Estimates, from a fitted model

For each compound: ML-estimated highest optical mode frequency [cm⁻¹]; ML-estimated thermal conductivity [W/mK]; ML-estimated volume per atom [Å³ per atom]
Si5Pt3Pb4S17 = 580, 1.28, 22.4
GaFe1.8Ni1.2 = 270, 28.3, 12.10
Al3Si = 340, 96, 16.85
Mg3CuN = 480, 24.4, 14.79
La3MnO7 = 720, 1.81, 14.17
H0.1Ga0.9 = 750, 28.4, 18.08
Hf0.22Zr0.78SiO4 = 1000, 9.6, 10.96
MnC0.75Si0.25 = 730, 10.6, 9.65